Surrogate-model predictions

Calculations on the F_O-Zr_Al pair in θ-Al2O3 (C2/m) with ML-HSE06 (remark: shallow levels aren't counted) yield an energy of the +2/+1 transition above the valence band top of 4.51 eV. Calculations on Sb substituting for Si paired with a Cr interstitial in 3C-SiC with ML-estimated HSE06 yield a binding energy (attraction positive) for Sb_Si(+1) + Cr_i(+2) → Sb_Si–Cr_i(+3) of -0.99 eV. With ML-HSE06, we obtain for the first-neighbour pair formed by a single W atom replacing Hf and substitutional Sc on the Hf site in o-HfO2 (Pca21) (remark: shallow levels aren't counted) a E(-1/-2) − E_VBM of 4.97 eV. With ML-predicted HSE06, we obtain for interstitial Mn beside Bi at a Si site in diamond cubic Si (Fd-3m) a binding energy of the complex formed via Bi_Si(+1) + Mn_i(0) → Bi_Si–Mn_i(+1) of 0.17 eV. With ML-predicted HSE06, we obtain for a complex of As at a La site and substitutional Ti on the La sublattice in hexagonal La2O3 (P-3m1) (remark: shallow levels aren't counted) a transition level above valence band (+3/+1) of 2.53 eV. With surrogate HSE06, we obtain for the C_O-W_Zr pair in m-ZrO2 (remark: shallow levels aren't counted) a E(0/-1) − E_VBM of 4 eV. With ML-estimated HSE06, we obtain for Mo in place of one Zn atom paired with a Li interstitial in wurtzite ZnO (P63mc) (remark: shallow levels aren't counted) a ε(+4/+3) − E_V of 0.48 eV. Calculations on the Al vacancy beside Re substituting for Al in wurtzite AlN with estimated HSE06 yield a binding energy (attraction positive) for Re_Al(+1) + v_Al(-3) → Re_Al–v_Al(-2) of 2.08 eV. With ML-predicted HSE06, we obtain for the first-neighbour pair formed by the Li_i defect and O at a site normally held by N in wurtzite GaN an energy gain upon O_N(+1) + Li_i(+1) → O_N–Li_i(+2) of -0.55 eV. Calculations on the Ga monovacancy adjacent to Li on the Ga sublattice in cubic GaAs with surrogate HSE06 yield a fixed-charge binding energy for Li_Ga(-2) + v_Ga(-1) → Li_Ga–v_Ga(-3) of -0.08 eV.